* cubic PbSe(100)/rhombohedral Ba3Nb2O8(0001) junction: ML-r2SCAN+rVV10 with HSE06 band edges valence offset (film less substrate) 2.9 eV
* non-crystalline Si0.57Nb0.24W0.19O1.74N0.38: ML-r2SCAN+rVV10 (remark: a learned potential made the glass) formation energy -2.4 eV/atom
* amorphous As66Ti34 oxide: ML-r²SCAN (remark: a learned potential made the glass) formation energy -2.2 eV/atom
* tetragonal SnO2(110) on top of cubic BaSnO3(100), coincidence cell 2: ML-r2SCAN+rVV10 (remark: this method failed a lab check) work of separation 1.6 J/m²
* Cu4As4Pd6Pt [P-43m]: ML-HSE predicted band gap 0.0 eV
* film of NiAl(110) on LaScO3(010): ML-r2SCAN+rVV10 with HSE06 band edges electron barrier 2.8 eV
* LaAlS3 [Cmcm, no. 63], sulfur vacancy: ML-r2SCAN with HSE06 band edges (remark: further charges may be stable) transition level above valence band (0/-1) 2.7 eV
* hexagonal CrSb(10-10) on top of InSe(0001) (P6_3/mmc): ML-r2SCAN+rVV10 (remark: this method failed a lab check) work of separation 0.2 J/m²